Estimates, from a fitted model

compound | ML-estimated highest phonon frequency ω_max [cm⁻¹]
Y3Co5O12 is 710
SrHf2O5 is 780
Cs11Tl6F29 is 470
Te2H12Ru21Se13 is 1200
Na2Eu1.86Re2.1Mo0.9O10 is 780
SmFe0.8Sc0.2O3 is 670
BaTi2(GaO4)2 is 910
RuNiSb4 is 250
Cs2H4MgO10W2 is 2300
NaLi3Cr2O8 is 950
Ti0.83Zr0.17SiO4 is 1000
LuCo2I4Cl3 is 300
In1.7Bi0.3O3 is 660
Hf2V2Ga3 is 310
NaYS1.95Se0.05 is 280
KCdSb is 150